Read every value below as a machine-learned estimate of what the stated method would give, not as a calculation or measurement. Some random noise has been added.

Checked the ML-predicted r2SCAN work of adhesion (energy per area to part the interface into relaxed surfaces, leaving the impurity where the energy is lower) for the Bi(0001)/MoN-ended MoN(11-20) (δ-MoN structure) boundary decorated with Cl at a dose of 3.6e14 cm^-2 (remark: not checked against measurements) and got 0.1 J/m2.
The table lists the ML-predicted r2SCAN+rVV10 relaxed adhesion energy (work per area to split the interface, minimized over which surface keeps the impurity) for the Ag(111)/N-ended Ta2N(11-21) (ε-Fe2N structure) interface after the addition of 3.9 atoms of N per square nanometre (remark: this method has passed no lab check, and failed one on pairs that react) as 1.3 J/m².
ML-predicted HSE06 predicts the pair binding strength (energy by which the neutral pair lies below its separate neutral constituents) for the first-neighbour pair formed by a single As atom replacing In and an interstitial Li atom in bixbyite In2O3 to be 0.77 eV.
The ML-predicted HSE06 number for the pair stabilization energy (energy saved by combining two neutral defects into a neutral complex) of a complex of one S atom in place of a host Se atom and substitutional Cl on the Se site at nearest-neighbour separation in zinc-blende ZnSe is 0.47 eV.
When the Au interstitial at the boundary between Si(001) and a film of AuCu (remark: an idealized interface) is treated with ML-predicted r2SCAN, the interfacial segregation energy is -1.6 eV.
We report the ML-predicted r2SCAN+rVV10 film-substrate work of separation (including relaxation, with the impurity remaining on the surface where it is more stable) for the Co(0001)/CeO2(111) (fluorite structure) interface with a sheet density of 1.0e15 B atoms per cm² (remark: this method failed a lab check: a work of adhesion's change between two substrates) as 1.8 J/m².
If you need the interface segregation energy (referenced to the dopant inside the semiconductor, negative if the best interface site attracts it) for a single Ag interstitial where Ti3Cu4 meets Si(001) (remark: an idealized interface), ML-predicted r2SCAN gives -1.6 eV.
Entry for the Au(111)/K-ended cubic perovskite-type KMgF3(001) stack with 12.7 Si atoms per square nanometre between the layers (remark: not checked against measurements): ML-predicted r2SCAN relaxed work of separation (cost per unit area of detaching the film, with the impurity on the more favourable face) = about 0.15 J/m2.
[ML-predicted HSE06] The defect-pair binding energy (all species neutral, positive for attraction) for α-Al2O3 containing Bi on the O sublattice and Cl substituting for O as nearest neighbours is 3.4 eV.
We report the ML-predicted r2SCAN interfacial dopant segregation energy for one Be atom in place of a host Si atom at the interface of Si(001) with an overlayer of Sn (remark: an idealized interface) as -1.09 eV.
Applied to an interstitial Zr atom paired with S at an interstitial site at nearest-neighbour distance in zinc-blende CdTe (remark: all defects neutral), ML-predicted HSE06 gives the binding energy as about 2.8 eV.
For a system consisting of Te substituting for Si at the buried interface of Ta3Au-covered Si(110) (remark: an idealized interface), the ML-predicted r2SCAN interfacial segregation energy (energy at the preferred interface site, taking the semiconductor interior as zero) is about -2.1 eV.
For the segregation energy (best interface site versus semiconductor bulk, negative values favour pile-up) of Mg substituting for Si sitting between the Sc (hcp) film and the SiGe(001) surface (remark: an idealized interface), ML-predicted r2SCAN yields -1.87 eV.
For a system consisting of the nearest-neighbour pair of one Ta atom in an interstitial position and Sb at a site normally held by Si in SiGe, ordered as zinc blende (the real alloy is random) (remark: all defects neutral), the ML-predicted HSE06 defect-defect binding energy is 0.2 eV.
